Formula, Symmetry, Theory, Transport spin polarisation [%]
Sn₂MnCuO₅, Cmc2₁, ML-r2SCAN+rVV10, 74